Na2ZnMgS4 in Pc
functional: ML-hybrid DFT (HSE06)
electronic part of the relative permittivity (ε_el): 3.84

RbBaScF6 in Cc
functional: ML-r2SCAN+U
bulk modulus: 42.7 GPa

amorphous Sn17Sb38Se45 (at.%)
functional: ML-r2SCAN+rVV10
remark: a learned potential made the glass
energy of formation: -0.17 eV per atom

YCuSn in P-62m
functional: ML-DFT (r2SCAN)
bulk modulus: 86 GPa

crystalline AgV on amorphous HfO2
functional: ML-DFT (r2SCAN)
remark: a learned potential made the glass
rigid work of separation: 2.06 J m-2

TmCuTe2 in R-3m, at 300 K
functional: ML-r2SCAN+rVV10
lattice thermal conductivity without isotope scattering: 2.83 W/m·K

D8m W5Si3(110)/tetragonal MgSiAs2(110)
functional: ML-r2SCAN+rVV10 with HSE06 band edges
remark: this method failed a lab check
n-type Schottky barrier height: 0.68 eV

amorphous (HfO2)0.788(Al2O3)0.121(Y2O3)0.091
functional: ML-r2SCAN with HSE06's shift
remark: a learned potential made the glass; this method failed a lab check
predicted optical band gap E_g from the Tauc plot: 5.58 eV